# ML estimates for real and hypothetical materials

formula & symmetry & case & theory & remark & E(0/1+) - E$_{VBM}$ [eV] \\
\hline
CuGeAsS & R3m & Mg on Cu's site & ML-DFT-HSE06 & further charges may be stable & 0.4 \\
K2NdSmW4O16 & P-1 & W on Nd's site & ML-DFT-HSE06 & further charges may be stable; 4f levels left out & 3.8 \\
bismuth oxide & Pnma, no. 62 & bismuth interstitial (Bi$_{\mathrm{i}}$) & ML-r2SCAN with HSE06 band edges & further charges may be stable & 2.7 \\
Ba$_3$SbN & P6$_3$/mmc, no. 194 & carbon on the nitrogen site (C$_{\mathrm{N}}$) & ML-r2SCAN+rVV10 with HSE06 band edges & further charges may be stable & 0.4 \\
Cu$_2$CdGeTe$_4$ & Pmn2$_1$, no. 31 & chromium on the germanium site (Cr$_{\mathrm{Ge}}$) & ML-DFT-HSE06 & further charges may be stable & 0.0 \\
ThOSe & P4/nmm & Br on Se's site & ML-r2SCAN with HSE06 band edges & further charges may be stable & 1.6 \\
MgZnHg$_2$Se$_2$S$_2$ & P-1, no. 2 & selenium on the zinc site (Se$_{\mathrm{Zn}}$) & ML-DFT-HSE06 & further charges may be stable & 0.6 \\
CdInSbSe & R3m, no. 160 & yttrium on the cadmium site (Y$_{\mathrm{Cd}}$) & ML-DFT-HSE06 & further charges may be stable & 0.5 \\